ML-vdW-DF-cx gives GeB2Te4 (space group R3m, rhombohedral) an energy of formation of 0.1 eV per atom. ML-r2SCAN gives N on O's site in Rb4CaZrTi4O13 (space group C2) (remark: further charges may be stable) a transition level above valence band (0/-1) of 1.8 eV. ML-r2SCAN with HSE06 band edges gives v_O in Ca6Sc2Si2SeO12 (space group C2, monoclinic) (defect formation energy minimized over growth conditions) (remark: further charges may be stable) a formation energy with Fermi level in mid gap of 0.9 eV. ML-HSE06 + spin-orbit coupling gives the Si1−xGex (x = 0.3125)/Si1−xGex (x = 0.28125) interface on a (001) Si0.6875Ge0.3125 substrate (remark: this method failed a lab check) a hole barrier from the first layer into the second of 0.0 eV. ML-r2SCAN+rVV10 predicts that a-As0.43Se0.2Sb0.19S0.18 (remark: a learned potential made the glass) has a Young's modulus of 21 GPa. ML-r2SCAN+rVV10 predicts that LaBO3(100) on AlGaAs2(112) [zincblende (110)] (remark: this method failed a lab check) has a work of separation of 1.4 J/m². ML-r2SCAN+rVV10 gives amorphous Al62Ta38 oxide (remark: a learned potential made the glass) a formation energy of -3.1 eV/atom. ML-HSE06 gives SnPb2S5 (space group P1) a predicted band gap of 1.7 eV. ML-G0W0 with spin-orbit coupling predicts that Ra4ZrTi2PtO12 (space group R3m) has a predicted band gap of 3.7 eV. ML-r2SCAN+rVV10 predicts that a-Si0.62B0.26Na0.12Ox (remark: a learned potential made the glass) has a Young's modulus of 48 GPa. ML-r2SCAN predicts that Mg2Cr3S5 (space group P63/mmc, hexagonal) has a shear modulus of 41 GPa. ML-r2SCAN predicts that a (310)-oriented Pd2CdO4 surface (space group Fd-3m, cubic) has a work function of 5.2 eV. ML-r2SCAN with hybrid band edges predicts that amorphous Ra0.7Hf0.3O1.3 on Si (remark: a learned potential made the glass; this method failed a lab check) has an electron barrier of 1.2 eV. ML-r2SCAN predicts that a-Hf0.82Ba0.18Ox (remark: a learned potential made the glass) has a static dielectric constant of 17. ML-r2SCAN predicts that Mg3Hf2ZrN6 (space group C2/m) has a shear modulus of 142 GPa. ML-r2SCAN with hybrid band edges predicts that the a-Al0.9Si0.1O1.55/3C-SiC interface (remark: a learned potential made the glass; this method failed a lab check) has an electron barrier of 2.5 eV. ML-r2SCAN with hybrid band edges gives the a-Sr0.8Mg0.2O/4H-SiC interface (remark: a learned potential made the glass; this method failed a lab check) an electron barrier of -0.5 eV. ML-r2SCAN gives Na3RuO4 (space group P2/c) (at 300 K) an isotopically pure lattice thermal conductivity of 3.0 W/(m K). ML-r2SCAN+rVV10 with HSE06 band edges gives the Fe(100)/SnF3(100) interface (remark: this method failed a lab check) an electron barrier of 1.1 eV. ML-r2SCAN predicts that GdSi2O6 (space group P-1, triclinic) has a bulk modulus of 77 GPa. ML-r2SCAN gives the interchange of one Nb atom and one W atom in TaNb6W5 (space group Immm, orthorhombic) (charge: 0) an energy to exchange two nearby atoms of -0.1 eV. ML-r2SCAN gives a (10-10)-oriented Sc7Hf2 surface (space group P-31m, trigonal) a work function of 3.3 eV. ML-r2SCAN predicts that Hf6AuSc (space group Pm-3) has a predicted band gap of 0.0 eV. ML-r2SCAN predicts that Y6NS5 (space group Pm, monoclinic) has an energy of formation of -2.2 eV per atom.